ML-r2SCANh gives monoclinic Co31GeO16S16 (C2) a predicted E_g of 1.0 eV.

ML-r²SCAN gives orthorhombic BiPr2Sn3 (Cmmm) a heat of formation of -0.7 eV per atom.

ML-r²SCAN predicts that rhombohedral Lu6S12U (R-3) has an ion-clamped dielectric constant (r²SCAN) of 6.7.

ML-r2SCAN+rVV10 predicts that orthorhombic Fr2HgSb (Cmcm) has a hole eff. mass of 1.0 m0.

ML-r2SCAN+rVV10 predicts that rhombohedral Bi4In2Pu (R-3m) has a heat of formation of -0.2 eV per atom.

ML-r²SCAN predicts that monoclinic Ge3Hf2N4 (C2/m) has a predicted E_g of 0.0 eV.

an ML model of the study of adsorption in HSE06+D4 (starting from r2SCAN's structures) gives hexagonal Ir3Si2Sr(11-20) (P6/mmm) an energy change on nitrogen adsorption using the HSE06 hybrid functional with Grimme's D4 dispersion of -0.6 eV.

ML-r²SCAN gives monoclinic Hf2MgP4S12 (C2) (temp. 300 K) a lattice thermal conductivity κ_l in the absence of isotopic disorder of 1.8 W m⁻¹ K⁻¹.

ML-r2SCAN with hybrid band edges predicts that the BNbO4/4H-SiC interface (remark: a learned potential made the glass; this method failed a lab check) has a band offset CBM(BNbO4) − CBM(4H-SiC) of 0.2 eV.

ML-HSE06 predicts that monoclinic Mn3S18Sc2Ti3Y4 (P2/c) has a predicted E_g of 1.3 eV.

ML-r²SCAN gives Yb2SnGe2 (P4/mbm) a heat of formation of -0.7 eV per atom.

ML-HSE06 predicts that GeVO(CO4) (P-1) has a predicted E_g of 2.8 eV.